Surrogate-model predictions

| compound | theory | remark | work of separation [J/m²] |
|---|---|---|---|
| Zr3Al3C5(0001) deposited on BaCu2O2(100) | ML-predicted r2SCAN+rVV10 | this method failed a lab check: work of separation | 2.4 |
| Fm-3m Au(100) on F-43m TmNiSb(110) | ML-predicted r2SCAN+rVV10 | this method failed a lab check: work of separation | 2.3 |
| Pb(111) on MgTiO3(0001) (ilmenite structure) | ML-predicted r2SCAN+rVV10 | this method failed a lab check: a work of adhesion's change between two substrates | 0.5 |
| Zr3O(11-23) deposited on Cu2CdSnTe4(001) | ML-predicted r2SCAN+rVV10 | this method failed a lab check: work of separation | 2.4 |